Estimates, from a fitted model

# ML-estimated lattice thermal conductivity [W/(m K)]; ML-estimated Debye temperature [K]; ML-estimated average volume per atom [Å³]; ML-estimated enthalpy of formation [eV per atom]
PBSn (F-43m, no. 216) is 56, 460, 17.20, -0.13
MnSb2Te (Cmce, no. 64) is 1.3, 170, 27.2, -0.25
Sr0.94Fe3.76Sb12.08Co0.24 is 1.6, 290, 22.7, -0.19
CuSb2 is 2.4, 240, 22.9, -0.03
DyFSe is 4.5, 280, 20.6, -3.13
NbKGeO5 is 1.5, 410, 14.65, -2.45
Bi2PdMgYb is 1.6, 150, 25.5, -0.67
Cu0.75Ag0.25InTe2 is 2.2, 180, 30.3, -0.32
Ta3Ni12Mo15C5 is 6.9, 430, 12.38, -0.23
Rb1.75K0.25Ir5 (P2_12_12_1, no. 19) is 3.8, 170, 22.1, 0.10
Mg2Ti10Ge2BiSb6 is 3.9, 320, 19.17, -0.62
Dy3Si12Rh4 is 4.9, 420, 16.15, -0.72
Pt2Ir (Fm-3m, no. 225) is 11, 300, 14.66, 0.07
CoSmP is 6.8, 350, 17.64, -1.13
Sr5Si2O6 is 2.1, 400, 17.82, -2.85
Sr3Sn4Ge2 (P21/c) is 1.6, 230, 29.8, -0.53
Bi12Ni4Ce is 1.1, 160, 25.9, -0.15
BSbTe3 is 0.9, 150, 29.0, 0.00
NVRu2 (Fm-3m, no. 225) is 9, 460, 11.29, -0.36
Sn0.995Pt0.005Se is 0.8, 190, 26.7, -0.45
Pt0.98Ir0.02Sb2 is 6.4, 290, 22.3, -0.55
Ag2BaTe2 is 0.50, 150, 29.7, -0.88
BaHfCo3Sb2P2 is 3.6, 310, 18.91, -0.73
Mn2.46Rh0.54P (Pmmm, no. 47) is 5.6, 410, 13.01, -0.50